Properties predicted by machine learning for possibly hypothetical materials.

Within ML-r²SCAN+rVV10, BiOI (bismuth oxyiodide) (P-3c1, trigonal) is found to have a largest phonon band gap of 62 1/cm. Ca5P3O12I (P63/m, hexagonal) was studied in ML-r²SCAN, where its largest phonon band gap equals 337 1/cm. Rh2AgSr7O12 (R32, rhombohedral) was studied in ML-r²SCAN, where its largest phonon band gap equals 20 1/cm. Within ML-r²SCAN+rVV10, Au3Rb5O2 (Pbam, orthorhombic) is found to have a largest phonon band gap of 215 1/cm.